{"formula": "Ge1 In2 Se1", "sg": "I-42d", "case": "(102)-oriented surface, from the bulk band edges", "xc": "ML-HSE", "VBM depth below vacuum [eV]": 5.15}